Estimated by a model fitted to DFT

I4/mcm Cr5B3(101) on Fm-3m Co2FeAl(100) by estimated r2SCAN+rVV10 => interfacial work of separation 5 J m⁻²
α-Pt₂Si(100) grown on cubic MgAl₂O₄(110) by estimated r2SCAN+rVV10 (remark: this method failed a lab check: work of separation) => interfacial work of separation 1.24 J m⁻²
cubic Laves phase PrPt₂(100) grown on orthorhombic SrSnO₃(010) by estimated r2SCAN+rVV10 (remark: this method failed a lab check: work of separation) => interfacial work of separation 3.44 J m⁻²
cubic CoSi₂(111) grown on cubic Yb(111) by estimated r2SCAN+rVV10 => interfacial work of separation 3.28 J m⁻²
Be(0001) on TaSi2(10−11) (C40 structure) by estimated r2SCAN+rVV10 (remark: this method has passed no lab check, and failed one on pairs that react) => interfacial work of separation 3.06 J m⁻²
orthorhombic NiSi(111) grown on cubic TiW(110) [bcc (110)] by estimated r2SCAN+rVV10 => interfacial work of separation 4.38 J m⁻²
Pm-3m Sc3InN(100) on P21/c TaON(100) by estimated r2SCAN+rVV10 (remark: this method failed a lab check: work of separation) => interfacial work of separation 2.4 J m⁻²
tetragonal BaNb₄O₆(100) grown on orthorhombic ZrSi(010) by estimated r2SCAN+rVV10 => interfacial work of separation 2.43 J m⁻²
Al₃Sc(111) on top of Si-ended Mo₃Si(110) by estimated r2SCAN+rVV10 (remark: this method has passed no lab check, and failed one on pairs that react) => interfacial work of separation 2.74 J m⁻²
Fm-3m ScS(100) on Fm-3m ThGe(100) by estimated r2SCAN+rVV10 => interfacial work of separation 1.12 J m⁻²
cubic LaPd₃(100) grown on hexagonal Cd(0001) by estimated r2SCAN+rVV10 => interfacial work of separation 2.65 J m⁻²
cubic YSe(100) grown on tetragonal CuAlSe₂(110) by estimated r2SCAN+rVV10 (remark: this method failed a lab check: work of separation) => interfacial work of separation 0.84 J m⁻²